At the ML-r2SCAN+U level, Ca<sub>5</sub>Mn<sub>4</sub>Pt<sub>3</sub>F<sub>24</sub> (space group P2<sub>1</sub>/c) (remark: without LO-TO splitting) shows a highest phonon wavenumber at q = 0 (without LO–TO splitting) of 544 1/cm. At the ML-r2SCAN level, La<sub>2</sub>AlN<sub>3</sub> (space group C2/c) (remark: without LO-TO splitting) shows a highest phonon wavenumber at q = 0 (without LO–TO splitting) of 826 1/cm. At the ML-r2SCAN level, CsScCo<sub>2</sub>F<sub>8</sub> (space group P1) (remark: without LO-TO splitting) shows a highest phonon wavenumber at q = 0 (without LO–TO splitting) of 551 1/cm. At the ML-r2SCANh level, FrRbS (space group P-62m) (remark: without LO-TO splitting) shows a highest phonon wavenumber at q = 0 (without LO–TO splitting) of 184 1/cm.